Machine-learning estimates, not calculations

At the ML-r2SCAN+rVV10 level, ScAl3(110)/BaNb7O9(001) shows an interface separation energy of 1.72 J/m2. According to ML-r2SCAN+rVV10, Co2MnGe(110)/Sr2NBr(0001) (remark: this method failed a lab check: work of separation) has an interface separation energy of 0.44 J/m2. According to ML-r2SCAN+rVV10, YZn(100)/Au(111) has an interface separation energy of 3.5 J/m2. At the ML-r2SCAN+rVV10 level, Nb3B4(001)/YCu5(10-10) shows an interface separation energy of 3.7 J/m2. At the ML-r2SCAN+rVV10 level, Fm-3m SnTe(110) on Immm RbO(011) shows an interface separation energy of 0.37 J/m2. At the ML-r2SCAN+rVV10 level, Cu2O(110)/rhombohedral LaAlO3(11-20) shows an interface separation energy of 1.36 J/m2. According to ML-r2SCAN+rVV10, MoP(0001)/HfSe2(0001) (remark: this method failed a lab check: work of separation) has an interface separation energy of 1.87 J/m2. At the ML-r2SCAN+rVV10 level, Nb4AlC3(0001)/cubic CdS(111)A (remark: this method failed a lab check: work of separation) shows an interface separation energy of 2.9 J/m2. At the ML-r2SCAN+rVV10 level, F-43m BeTe(110) on Fm-3m CaF2(110) shows an interface separation energy of 1.04 J/m2. According to ML-r2SCAN+rVV10, Y2BiO2(101)/Ga(100) has an interface separation energy of 1.06 J/m2. According to ML-r2SCAN+rVV10, Ti3O(0001)/hexagonal BN(0001) (remark: this method failed a lab check: work of separation) has an interface separation energy of 0.5 J/m2. According to ML-r2SCAN+rVV10, Pnma SrCaSi(001) on P63mc MgTe(11-20) has an interface separation energy of 0.83 J/m2. According to ML-r2SCAN+rVV10, TbAsO4(100)/CaSO4(001) has an interface separation energy of 0.91 J/m2. At the ML-r2SCAN+rVV10 level, F-43m CdS(110) on F-43m InAs(100) shows an interface separation energy of 0.78 J/m2. According to ML-r2SCAN+rVV10, ScPt3(100)/Ba2PdF6(100) (remark: this method failed a lab check: work of separation) has an interface separation energy of 1.55 J/m2. At the ML-r2SCAN+rVV10 level, Cu(100)/ScPtSb(110) (remark: this method failed a lab check: work of separation) shows an interface separation energy of 2.57 J/m2.